The following values are all machine-learning estimates of the named functional's results, rather than calculations or measurements. Some random noise has been added.

Density functional theory with surrogate r2SCAN+rVV10 puts the relaxed work of separation (cost per unit area of detaching the film, with the impurity on the more favourable face) for the W(110)/N-terminated TaN(11-21) (ε-TaN structure) boundary decorated with an amount of Si equivalent to 1/3 ML (remark: this method has passed no lab check, and failed one on pairs that react) at 3.56 J/m^2.
With exchange and correlation described by surrogate HSE06, the E_bind (positive means attraction) for neutral defects for a vacancy of Ga next to Ti on Ga's site in CuAu-I ordered InGaAs2 (P-4m2, an ordered alloy) is 1.38 eV.
If surrogate r²SCAN is used for the Ag interstitial sitting between the Li (bcc) film and the SiGe(001) surface (remark: an idealized interface), the resulting segregation energy per dopant atom is -2.6 eV.
Evaluating the bulk-to-interface segregation energy for the Cr_i defect at the junction of CuAl and SiGe(110) (remark: an idealized interface) with surrogate r²SCAN gives -3.1 eV.
For a system consisting of the defect in diamond cubic Si (Fd-3m) made by adding a single Ta interstitial to the In2V cluster, the surrogate HSE06 interstitial detachment energy (cost of moving the added interstitial far from the cluster, all species neutral) is 1.8 eV.
Turning to an extra Zr atom on the monolayer paired with Co at a site normally held by Mo at nearest-neighbour distance in monolayer MoSe2 (remark: all defects neutral), the surrogate HSE06 defect-defect binding energy amounts to 3.62 eV.
The surrogate HSE06 functional places the interstitial trapping energy for a single B interstitial bound to the vacancy-dopant cluster Ga3V in silicon (Si) (remark: all defects neutral) at 4.6 eV.
The short answer is that the surrogate r²SCAN bulk-to-interface transfer energy (dopant energy at the best interface site minus that in the semiconductor) for TiPt3 on Si(110) with S substituting for Si at the interface (remark: an idealized interface) is -2.36 eV.
